Sn2La4Sb3Te2Se (C2/m, monoclinic) by ML-r2SCAN+rVV10 → B 54 GPa
MgZrCu2Sr (P4/nmm, tetragonal) by ML-r2SCAN → B 52 GPa
NbMn2Sc5 (I4/mmm) by ML-r2SCAN → B 69 GPa
Cd6CuIn2N (C2/m) by ML-r2SCAN → B 58 GPa
Sc4P (P-3m1, trigonal) by ML-r2SCAN → B 64 GPa
Th3Ta3CuSn2 (P21) by ML-r2SCAN → B 107 GPa
TcAl3O6 (P2/c, monoclinic) by ML-r2SCAN → B 234 GPa
WMoB (Pnma) by ML-r2SCAN → B 328 GPa
Rh3HfLa2 (P-3m1, trigonal) by ML-r2SCAN → B 105 GPa
K4CoP2S8 (P-1) by ML-r2SCAN+rVV10 → B 19 GPa
Pt4Ir2Ni2Zn9La12 (P4/mmm, tetragonal) by ML-r2SCAN → B 70 GPa
TaMnAgS4 (Imma, orthorhombic) by ML-r2SCAN → B 72 GPa
Sr4In3Ge (P21/m) by ML-r2SCAN → B 31 GPa
Ir2Rh3Ba2B4 (Fmmm, orthorhombic) by ML-r2SCAN → B 164 GPa
Pm4Tl5Ge4O16F (I-4, tetragonal) by ML-r2SCAN → B 74 GPa
Ca3Ga3Ge4Ir (R-3m) by ML-r2SCAN → B 67 GPa
CoMn3Zn4 (Pmmm, orthorhombic) by ML-r2SCAN → B 101 GPa
Y8GeAs4S3 (R-3m, rhombohedral) by ML-r2SCAN → B 84 GPa
GaCo3Nd2 (R-3m, rhombohedral) by ML-r2SCAN → B 91 GPa
MnAuNi6N2 (Fm-3m, cubic) by ML-r2SCAN → B 215 GPa
HfMnRaSrO6 (P21, monoclinic) by ML-r2SCAN+U → B 169 GPa
AgCu3SbTeI5 (Pnma, orthorhombic) by ML-r2SCAN+rVV10 → B 26 GPa
CuCo2Gd2 (Immm, orthorhombic) by ML-r2SCAN → B 86 GPa
ZnSi3B3N6 (P-1, triclinic) by ML-r2SCAN → B 73 GPa
In2Sr3Ba (Pm, monoclinic) by ML-r2SCAN → B 20 GPa
Nb2Sr3As4 (P21/m, monoclinic) by ML-r2SCAN → B 49 GPa
Bi5VZr10 (I422, tetragonal) by ML-r2SCAN → B 106 GPa
PdGa12Ta2Zr6 (P31m, trigonal) by ML-r2SCAN → B 131 GPa
AlY2Ge6 (C2/m, monoclinic) by ML-r2SCAN → B 79 GPa
AgPd8Te2 (C2/m, monoclinic) by ML-r2SCAN → B 131 GPa
Cu4WS4 (I-42m) by ML-r2SCAN → B 72 GPa
Bi4Nb4LiRa6KO24 (P-1, triclinic) by ML-r2SCAN → B 110 GPa